Read every value below as a machine-learned estimate of what the stated method would give, not as a calculation or measurement. Some random noise has been added.

The predicted E_bind (positive means attraction) for neutral defects for the complex formed by interstitial oxygen and interstitial silver in cubic CdTe, using ML-estimated HSE06, is about 0.9 eV.
The short answer is that the ML-estimated HSE06 binding energy (neutral pair relative to its separate neutral parts, positive if bound) for an extra Zr atom on the monolayer in the first coordination shell of one P atom in place of a host Mo atom in 1L MoTe2 is 3.6 eV.
For the Ga(010)/MgF2(110) (rutile structure) junction incorporating C at a dose of 1.3e15 cm^-2 (remark: this method failed a lab check: a work of adhesion's change between two substrates), we find the ML-estimated r²SCAN+rVV10 relaxed work of adhesion to be 0.5 J m-2.
Q: What is the ML-estimated r2SCAN interfacial segregation energy for Ga substituting for Ge at the Ge(111) face beneath a layer of Mo3Ge (remark: an idealized interface)? A: -0.25 eV.
The predicted interfacial segregation energy (energy at the preferred interface site, taking the semiconductor interior as zero) for an extra O atom between lattice sites located at the Si(001)/a-Al2O3 boundary (remark: an idealized interface; a learned potential made the glass), using ML-estimated r2SCAN, is -0.2 eV.
As for an interstitial Au atom in the interfacial region of YGe/Si(110) (remark: an idealized interface), the minimum segregation energy (interface minus semiconductor interior, at the most favourable site) with ML-estimated r2SCAN comes out at -2.9 eV.
In this work, the pair binding energy (neutral pair from neutral constituents, energy cost of separating the pair) for an Ag-on-Si substitution paired with a Li interstitial defect (Ag$_\text{Si}$–Li$_\text{i}$) in zinc-blende SiGe (No. 216, ordered alloy) at the ML-estimated HSE06 level is 1.6 eV.
Our ML-estimated HSE06 estimate of the pair binding energy for neutral defects (positive if bound) for a carbon–ruthenium defect pair (C_i–Ru_Ge) in zinc-blende SiGe (F-43m, an ordered alloy) is 1.5 eV.
Density functional theory with ML-estimated HSE06 puts the pair binding energy (positive if bound) for neutral pair from neutral constituents for the N–Zr complex (N<sub>O</sub>–Zr<sub>i</sub>) in quartz-type GeO<sub>2</sub> at 3.67 eV.
The ML-estimated r2SCAN result for the segregation energy (dopant energy at the best interface site minus that inside the semiconductor) of S substituting for Si sitting between the Sc film and the SiGe(001) surface (remark: an idealized interface) is -2.70 eV.
Note that the ML-estimated r²SCAN+rVV10 work of adhesion (energy per area to part the interface into relaxed surfaces, leaving the impurity where the energy is lower) for Bi(0001) on ZrO2(-111) (baddeleyite structure) with 5.3 Mg atoms per square nanometre trapped beneath the film (remark: this method failed a lab check: a work of adhesion's change between two substrates) is 0.82 J m-2.
With the ML-estimated HSE06 functional, the neutral-interstitial binding energy for diamond cubic Si (Fd-3m) containing Ti at an interstitial site attached to a monovacancy with one Se substituted in its first shell works out to 2.92 eV.
The ML-estimated r2SCAN prediction for the segregation energy (best interface site versus semiconductor bulk, negative values favour pile-up) of an interface between In and Ge(111) containing one Sb atom in place of a host Ge atom (remark: an idealized interface) is -0.8 eV.
Within ML-estimated r2SCAN, the interfacial work of separation (both surfaces relaxed, impurity retained by the one that binds it more strongly) for Ga(010) on WSi-terminated W5Si3(110) (W5Si3 structure) with 9.0 atoms of C per square nanometre between them (remark: not checked against measurements) comes to 0.9 J m-2.
For a Cuᵢ-Al_Sn pair in tetragonal tin monoxide, ML-estimated HSE06 gives the pair binding energy (neutral defects, positive if bound) as about 0.58 eV.
